Surrogate-model predictions

When an AgInSe$_{2}$(110)/cubic C(110) stack is calculated with estimated r2SCAN+rVV10, the interface separation energy is 1.47 J/m². We ran estimated r2SCAN+rVV10 on Fm-3m Al(111) on Pm-3n Cr3Si(111) and found that its interface separation energy is 3.89 J/m². When a Nb$_{2}$GaC(0001)/YH$_{2}$(111) stack is calculated with estimated r2SCAN+rVV10, the interface separation energy is 2.46 J/m². We ran estimated r2SCAN+rVV10 on P4/mmm NbIr(101) on Fm-3m TaN(100) and found that its interface separation energy is 3.45 J/m². When a Cr$_{3}$Si(110)/LuVO$_{4}$(100) stack is calculated with estimated r2SCAN+rVV10 (remark: this method failed a lab check: work of separation), the interface separation energy is 2.34 J/m². We ran estimated r2SCAN+rVV10 on P63/mmc PtSb(10-10) on Pm-3m BaZrO3(100) (remark: this method failed a lab check: work of separation) and found that its interface separation energy is 0.72 J/m². We ran estimated r2SCAN+rVV10 on a Ti$_{2}$C(100)/CsAu(100) stack (remark: this method failed a lab check: work of separation) and found that its interface separation energy is 1.6 J/m². We ran estimated r2SCAN+rVV10 on Cmcm Pd3Te2(110) on Pnma NiSi(001) and found that its interface separation energy is 2.61 J/m².